Learned estimates of DFT results

We ran ML-r2SCAN on Pd2RhIn [I-4m2] and found that its plasma frequency is 4.40 eV.
We ran ML-r2SCAN on LaSc3Pt2 [Pmc21] and found that its plasma frequency is 2.07 eV.
When Cu5SnGeAs5 [Cmcm] is calculated with ML-r2SCAN, the plasma frequency is 4.03 eV.
We ran ML-r2SCAN on Au2InSn2 [Cmc21] and found that its plasma frequency is 5.16 eV.
When triiron aluminide (Fe3Al) [Pm-3n] is calculated with ML-r2SCAN, the plasma frequency is 5.01 eV.
When PdNbCr [Fddd] is calculated with ML-r2SCAN, the plasma frequency is 2.47 eV.
When Ca3EuGa7Fe14Co14 [P4/nmm] is calculated with ML-r2SCAN, the plasma frequency is 3.03 eV.
When Ba3Sr8La3AlIn [P63/mmc] is calculated with ML-r2SCAN, the plasma frequency is 1.15 eV.